Estimates, from a fitted model

# ML-estimated Debye characteristic temperature [kelvin]; ML-estimated fusion temperature [K]
LiPdTe5: 170 787
InLiSr2Si2: 310 1263
Fe19Nd5B6: 390 1567
Sn6Cr6Ho: 340 1343
La4Ni4RhSbSn2: 230 1409
Im-3m SbAu: 150 716
Co3In6Nb5S7: 280 1383
Mn2GePbS5: 240 1238
Zn0.01Fe0.99S: 300 1427
KCo2Ga2: 240 1047
Ni7Si6Zr4: 490 2040
Nd0.39Ho0.61: 170 1403
LaCrO2.47N0.53: 480 2338
Li2B5: 930 1830
ZrC2Sn: 380 1909
Pd5Mn2Lu: 300 1706
BaCo2Se2O: 230 1431
Mg2Mn: 390 1108
GaPdGe2: 310 753
ZnAsTl: 170 826
Fe2Al10Sr: 450 1334
Ni9Mg3Tb2P7: 420 1582
Cr0.9075In0.3025Te2: 180 1127
K16Pt3Ta4: 110 697
Fm-3m MgFeNiPd: 320 1299
Mg0.1Al0.9B2: 920 1809
MoTiTa2: 290 2315
Be3Li4P3IS12: 320 1080
Fe1.168V1.752Ge1.02Te2: 250 1359
In4CrS8: 250 1342
Al2SmSiC: 470 1679
Cu9AlCd3La5: 210 1064